Estimated by a model fitted to DFT

When the Mo₃Ga(100)/NiCl₂(0001) interface is calculated with ML-r2SCAN+rVV10 (remark: this method failed a lab check: work of separation), the work of separation is 0.66 J/m^2.
We ran ML-r2SCAN+rVV10 on the NbSi₂(101̄0)/PrMg(110) interface and found that its work of separation is 2.68 J/m^2.
We ran ML-r2SCAN+rVV10 on Fm-3m Co(111) on F-43m AlP(110) (remark: this method failed a lab check: work of separation) and found that its work of separation is 2.28 J/m^2.
We ran ML-r2SCAN+rVV10 on Ag(111) on B2O3(01−11) (trigonal boria structure) (remark: this method failed a lab check: a work of adhesion's change between two substrates) and found that its work of separation is 0.34 J/m^2.
We ran ML-r2SCAN+rVV10 on Fm-3m ScSe(100) on P63/mmc Ta4AlC3(0001) and found that its work of separation is 2.04 J/m^2.
We ran ML-r2SCAN+rVV10 on the HfB₁₂(111)/Ta(111) interface and found that its work of separation is 5.84 J/m^2.
When I41md TaP(001) on Im-3m Fe(100) is calculated with ML-r2SCAN+rVV10, the work of separation is 4.58 J/m^2.
When the CuPd(110)/Y₂SiO₅(001) interface is calculated with ML-r2SCAN+rVV10 (remark: this method failed a lab check: a work of adhesion's change between two substrates), the work of separation is 1.06 J/m^2.
When the Pd₄Se(100)/CaZn₂As₂(101̄1) interface is calculated with ML-r2SCAN+rVV10 (remark: this method failed a lab check: work of separation), the work of separation is 1.93 J/m^2.
When the ScSe(100)/Cu₃Au(110) interface is calculated with ML-r2SCAN+rVV10, the work of separation is 1.59 J/m^2.
We ran ML-r2SCAN+rVV10 on Fd-3m ScNi2(111) on Im-3m Li(111) and found that its work of separation is 2.38 J/m^2.
When the IrO₂(101)/NdHg(111) interface is calculated with ML-r2SCAN+rVV10, the work of separation is 4.12 J/m^2.
We ran ML-r2SCAN+rVV10 on the Mo(110)/RbTbS₂(101̄4) interface (remark: this method failed a lab check: work of separation) and found that its work of separation is 1.56 J/m^2.
When the Lu₂O₃(100)/SrO(100) interface is calculated with ML-r2SCAN+rVV10, the work of separation is 1.2 J/m^2.
We ran ML-r2SCAN+rVV10 on the HfB₁₂(110)/rhombohedral GeTe(112̄0) interface (remark: this method failed a lab check: work of separation) and found that its work of separation is 1.72 J/m^2.
When I-4 Ni3P(110) on Im-3m Ir3Ge7(110) is calculated with ML-r2SCAN+rVV10, the work of separation is 2.32 J/m^2.
When the CrO₂(100)/NiS(112̄0) interface is calculated with ML-r2SCAN+rVV10, the work of separation is 0.84 J/m^2.
We ran ML-r2SCAN+rVV10 on the PtAl(110)/Rb₂SnCl₆(110) interface (remark: this method failed a lab check: work of separation) and found that its work of separation is 0.86 J/m^2.
We ran ML-r2SCAN+rVV10 on P4/nmm SmSF(001) on Im-3 IrP3(100) and found that its work of separation is 0.85 J/m^2.
When the rhombohedral Ga₂O₃(011̄2)/AlInN₂(010) [wurtzite (10-10)] interface is calculated with ML-r2SCAN+rVV10, the work of separation is 1.55 J/m^2.
When the Ta₃Al₂C(100)/SrCO₃(101) interface is calculated with ML-r2SCAN+rVV10 (remark: this method failed a lab check: work of separation), the work of separation is 1.21 J/m^2.
We ran ML-r2SCAN+rVV10 on the Bi₂MgO₆(100)/KI(100) interface and found that its work of separation is 0.47 J/m^2.
We ran ML-r2SCAN+rVV10 on the Sb₂S₃(101)/CsPbCl₃(100) interface and found that its work of separation is 0.33 J/m^2.
When Ia-3 Dy2O3(110) on Fm-3m K2S(110) is calculated with ML-r2SCAN+rVV10, the work of separation is 0.98 J/m^2.